{"compound": "Ru2MgLa3", "space_group": "P4/mmm, no. 123", "system": "Mg–La exchange defect, charge: 0", "method": "ML-r²SCAN", "antisite pair formation energy (nearby sites) [eV]": 0.96}
{"compound": "Na5ScFe4O15", "space_group": "Cm", "system": "Sc and Fe on each other's sites, charge: 0", "method": "ML-r²SCAN", "antisite pair formation energy (nearby sites) [eV]": 0.31}
{"compound": "AcInOSe2", "space_group": "Aem2", "system": "In and Ac on each other's sites, charge: 0", "method": "ML-r²SCAN", "antisite pair formation energy (nearby sites) [eV]": 3.05}
{"compound": "ScGaP", "space_group": "P-62m", "system": "Ga and Sc on each other's sites, charge: 0", "method": "ML-r²SCAN", "antisite pair formation energy (nearby sites) [eV]": 2.19}
{"compound": "NiK4Si2S7", "space_group": "P1, no. 1", "system": "K–Ni exchange defect, charge: 0", "method": "ML-r²SCAN", "antisite pair formation energy (nearby sites) [eV]": 1.89}
{"compound": "BiNa2Rb", "space_group": "Fm-3m, no. 225", "system": "Bi–Na exchange defect, charge: 0", "method": "ML-r²SCAN+rVV10", "antisite pair formation energy (nearby sites) [eV]": 2.64}
{"compound": "Nb4ScLa", "space_group": "P6_3/mmc, no. 194", "system": "Nb–Sc exchange defect, charge: 0", "method": "ML-r²SCAN", "antisite pair formation energy (nearby sites) [eV]": 0.52}
{"compound": "Nb2BaO6", "space_group": "P2_1/c, no. 14", "system": "Nb–Ba exchange defect, charge: 0", "method": "ML-r²SCAN", "antisite pair formation energy (nearby sites) [eV]": 5.12}